| formula | space group | system | method | remark | result |
|---|---|---|---|---|---|
| Al2PbO4 | Cmcm | - | ML-HSE06 | - | estimated band gap 4.25 eV |
| ZnTe(110)/InGaSb2(001) [zincblende (100)] heterointerface | - | - | ML-r2SCAN+rVV10 with HSE06 band edges | - | valence offset (film less substrate) -0.84 eV |
| Cd2Ca | Imma | - | ML-r2SCAN | without LO-TO splitting | highest zone-center phonon 166 cm-1 |
| In0.4375Al0.5625As/In0.8125Al0.1875As0.9375Sb0.0625 on InP(001) | - | - | ML-HSE06+SOC | this method failed a lab check | hole barrier from the first layer into the second -0.38 eV |
| Sn2Au2Sr | I4/mmm | (1 1 2)-oriented surface | ML-r2SCAN | - | work function 4.06 eV |
| Cs2AgCl4F | Ibam | - | ML-HSE06 | - | estimated band gap 1.39 eV |
| MgCaSrF6 | P-31c | - | ML-HSE06 | - | electronic permittivity 1.93 |
| VOI2Br | C2/m | (1 1 0)-oriented surface | ML-r2SCAN+rVV10 | - | surface energy 0.14 J/m2 |
| InAlP2(110) with a PtSn2 overlayer | - | - | ML-r2SCAN with HSE06 band edges | this method failed a lab check | electron barrier 1.23 eV |
| amorphous B0.53Ge0.47Ox | - | - | ML-r2SCAN+rVV10 | a learned potential made the glass | formation energy -2.12 eV/atom |
| amorphous Si2C5N3 (3.157 g/cc) | - | - | ML-r2SCAN+rVV10 | a learned potential made the glass | formation energy -0.11 eV/atom |
| amorphous Sb–Te–Se (7 at.% Sb, 84 at.% Te and 9 at.% Se) | - | - | ML-r2SCAN with HSE06's shift | a learned potential made the glass; this method failed a lab check | estimated Tauc gap 0.49 eV |